Within ML-r2SCAN meta-GGA, Mg15WGe16 (Cm, No. 8) is found to have a bulk modulus of 60 GPa.
Within ML-r2SCAN+U, the (101) surface of CuNiGeO4 (Imma, No. 74) is found to have a surface energy of 1.45 J/m2.
Within ML-HSE06 with spin–orbit coupling, the GaSb/In0.75Ga0.25As0.75Sb0.25 interface, coherently strained to (001)-oriented In0.6875Al0.3125As (remark: this method failed a lab check) is found to have a hole barrier from the first layer into the second of 0.41 eV.
A Sm-for-Mg substitution in MgSnAs2 (I-42d, No. 122) was studied in ML-HSE06 hybrid DFT (remark: further charges may be stable; 4f levels left out), where its transition level above valence band (+1/0) equals 1.33 eV.
monolayer GeS on Sb(01-12) was studied in ML-r2SCAN+rVV10, where its unrelaxed work of separation equals 0.40 J/m².
Within ML-r2SCAN+rVV10 with HSE06 band edges, cubic BaSnO3(100) with an orthorhombic GeSe(100) overlayer, coincidence cell 3 is found to have a valence offset (film less substrate) of 2.35 eV.
Within ML-r2SCAN meta-GGA, the (111) surface of V4Pt2N (Fd-3m, No. 227) is found to have a surface energy of 2.49 J/m2.
In0.25Ga0.75As/In0.5625Al0.4375As on GaAs0.5Sb0.5(001) was studied in ML-HSE06 with spin–orbit coupling (remark: this method failed a lab check), where its hole barrier from the first layer into the second equals 0.31 eV.
Within ML-r2SCAN, quasi-harmonic to first order, NiRu2Rh2 (C2/c) is found to have a mean linear thermal expansion at 300 K by r2SCAN of 8.5 10⁻⁶/K.
Within ML-HSE06 hybrid DFT, KNa4LiAlSb3 (P-1, No. 2) is found to have a predicted band gap of 1.51 eV.
non-crystalline 28.2Ga2O3–47.4HfO2–17.9SiO2–6.4ZnO (mol%) was studied in ML-r2SCAN meta-GGA (remark: a learned potential made the glass), where its static dielectric constant equals 12.7.
Within ML-DFT (PBEsol), ordered Mg7In0.5Al0.5 (P4/mmm, No. 123) is found to have a bulk modulus of 40.9 GPa.
A native O interstitial in CaNbGaHgMo3O15 (Cmc2_1, No. 36) was studied in ML-r2SCAN with HSE06 band edges (remark: further charges may be stable), where its transition level above valence band (0/-1) equals 2.16 eV.
Within ML-r2SCAN+rVV10, the (130) surface of La2AgGaS5 (Cmc21) is found to have a surface energy of 0.76 J/m2.
Within ML-r2SCAN+U, kieserite-type NiSeO4·H2O (evaluated at temperature T = 300 K) is found to have an isotopically pure lattice thermal conductivity of 4.0 W/(m K).
Al3Ta on amorphous ZrO2 with 4.5 O/nm² between them was studied in ML-r2SCAN meta-GGA (remark: a learned potential made the glass), where its unrelaxed work of separation equals 2.89 J/m².
LiCaNiF6 (P-31c, No. 163) was studied in ML-r2SCAN+U and PBEsol+U, where its electronic permittivity equals 2.60.
La2SbAsO8 (Immm, No. 71) was studied in ML-HSE06 hybrid DFT (remark: without LO-TO splitting), where its highest zone-center phonon equals 789 cm-1.
Within ML-r2SCAN meta-GGA, a-Ti74Hf15B11 (remark: a learned potential made the glass) is found to have a density of 6.28 g/cm³.
amorphous As35Si14Sb51 was studied in ML-HSE06 hybrid DFT (remark: a learned potential made the glass), where its predicted gap without tail states equals 1.37 eV.
Within ML-r2SCAN meta-GGA, a neutral missing Cu atom in AgCuZnSiTeS3 (P1, No. 1) (under copper-rich conditions) is found to have a formation energy of 0.43 eV.
Within ML-HSE06 hybrid DFT, Cs on the S site in CsScZn3Hg2Se2S5 (P-1, No. 2) (remark: further charges may be stable) is found to have a transition level above valence band (+1/0) of 1.73 eV.
Zr5Pt2 (C2/c, No. 15) was studied in ML-r2SCAN meta-GGA, where its predicted band gap equals 0.00 eV.
Within ML-r2SCAN meta-GGA, CsInP2O7 (P2_1/c, No. 14) is found to have a formation energy of -2.40 eV/atom.